Predictions of a model fitted to DFT:

Crystal & Space group & System & Functional & Result \\
\hline
CuZnPu2O8 & Cmmm & (201) facet & ML-RPBE & OOH adsorption energy (RPBE) 4.29 eV \\
Ni3ZnN & Pm-3m & (100) facet & ML-RPBE & DFT (RPBE) adsorption energy for O* 0.38 eV \\
Ta13O33 & P2/m & (100) facet & ML-RPBE & DFT (RPBE) adsorption energy for N* 1.50 eV \\
Co2PdAl5 & Pnnm & (111) facet & ML-RPBE & DFT (RPBE) adsorption energy for H* -0.43 eV \\
CaEu2Cu2 & P4/mbm & (201) facet & an ML model of the study of adsorption in HSE06+D4 (starting from r2SCAN+rVV10's structures) & S* adsorption energy ΔE_ads (hybrid DFT, HSE06+D4) -3.17 eV \\
RbLu2Se2 & P-3m1 & (01-14) surface & ML-r2SCAN & ΔE_O* (r2SCAN) -3.05 eV \\
AsGa3Te2 & I4/mmm & (110) facet & ML-r2SCAN & E_ads of H2O (r2SCAN) -0.35 eV \\
MgSc3Rh4Te4 & P-43m & (100) surface & ML-r2SCAN & ΔE_O* (r2SCAN) -1.07 eV \\
Ho2Sc3Ga6Fe4 & Pbcm & (010) facet & ML-RPBE & DFT (RPBE) adsorption energy for O* -2.39 eV \\
SrVSi2O6 & C2/c & (10-1) facet & ML-RPBE & DFT (RPBE) adsorption energy for Cl* -1.76 eV \\
PtCuZnAl & F-43m & (110) facet & ML-r2SCAN & ΔE_N* (r2SCAN) 0.37 eV \\
ThMn2Sn2 & P4/nmm & (112) facet & ML-RPBE & DFT (RPBE) adsorption energy for H* -0.56 eV \\